According to ML-DFT-r2SCAN, Ta₂IrPtCu₂In₂ (P4̄m2, tetragonal) has an unscreened intraband plasma energy of 3.0 eV.
At the ML-DFT-r2SCAN level, SrLa₂SiO₆ (Cm, monoclinic) shows a vibrational Helmholtz energy A_vib at 600 K of -65 meV per atom.
According to ML-DFT-r2SCAN, Ca₂SiCu₃ (R3̄m, rhombohedral) has a Ranganathan–Ostoja-Starzewski anisotropy index of 0.25.
According to ML-r2SCAN with HSE06's shift, amorphous As40Pb32Hf28 oxide (remark: a learned potential made the glass; this method failed a lab check) has a refractive index (633 nm) of 2.02.
According to ML-r2SCAN+rVV10, Ta₂MnZnTe₆ (Cc, monoclinic) (remark: probably metallic, and in good metals electrons carry most of the heat) has a minimum lattice contribution to the thermal conductivity of 0.40 W/mK.
At the ML-r2SCAN with spin–orbit coupling level, CdZnSe₂ (I4̄2d, tetragonal) shows a r2SCAN band gap with spin-orbit coupling of 1.3 eV.
At the ML-DFT-r2SCAN level, YTa₂As (P4₂/n, tetragonal) shows a net magnetization of 0.00 μB/atom.
According to ML-r2SCAN shifted to the HSE06 gap, Li₂ZrWO₆ (R3, rhombohedral) has a direct optical absorption onset E_onset at 10 μm⁻¹ of 5.0 eV.
According to ML-r2SCAN with HSE06's shift, amorphous Si-Sr-O-N (cation ratio Si:Sr = 96:4, N/(N+O) = 0.58) (remark: a learned potential made the glass; this method failed a lab check) has a refractive index (633 nm) of 1.82.
According to ML-DFT-r2SCAN, Ba₄SrIr₃O₁₂ (Im3̄m, cubic) has a magnon energy bandwidth of 262 meV.
According to ML-DFT-r2SCAN, Ba₃Pd₃Mg₂ (Cmcm, orthorhombic) has a CIE 1976 lightness of 76.
According to ML-r2SCAN+U and HSE06, K₄NiSbO₈ (Cmmm, orthorhombic) has a birefringence δ of 0.49.
At the ML-r2SCAN+rVV10 level, gold(001) on scandium phosphate (100) (remark: this method failed a lab check) shows a wetting angle θ of 128 degrees.
According to ML-r2SCAN shifted to the HSE06 gap, Hg₂ThF₈ (C2, monoclinic) has a refractive index at a wavelength of 589 nm of 1.7.
At the ML-r2SCAN+rVV10 with HSE06 band edges level, a hexagonal Zr₅Si₃(101̄0)/rhombohedral yttrium oxyfluoride (0001) stack (remark: this method failed a lab check) shows a p-type SBH of 5.1 eV.
According to ML-DFT-r2SCAN, La₆Ir₃Au₂ (C2/m, monoclinic) has a maximum local magnetic moment of 0.05 μB.
According to ML-r2SCAN+U, Dy₂FeSbO₇ (Imma, orthorhombic) (remark: 4f moments left out) has a maximum local magnetic moment of 4 μB.
At the ML-DFT-r2SCAN level, KBi(CO₃)₂ (C2/c, monoclinic) shows a SOC-corrected formation energy of -1.5 eV/atom.
According to ML-DFT-r2SCAN, DyPtGa (Pnma) has an elastic modulus of 94 GPa.
At the ML-r2SCAN+rVV10 level, amorphous MgSiAlOx (Mg:Si:Al = 50:27:23) (remark: a learned potential made the glass) shows an average nearest-neighbor bond length of 1.88 Å.
At the ML-DFT-r2SCAN level, SrPtAl₂ (Cmcm, orthorhombic) shows an Im(ε) at 633 nm of 10.
At the ML-r2SCAN+U shifted to the HSE06 gap level, PbCr₂(SeO₃)₄ (P2/m, monoclinic) shows a direct optical absorption onset E_onset at 1 μm⁻¹ of 4.6 eV.
According to ML-DFT-r2SCAN, Cs₃GdSb₂O₆ (P3̄m1, trigonal) (T = 300 K) has a ρc_v of 1.6 MJ/(m³ K).
At the ML-DFT-r2SCAN level, ZrMnNb₂Cr₄Ir₄ (Cm, monoclinic) shows an opaque-surface solar absorptance α_sol of 39 %.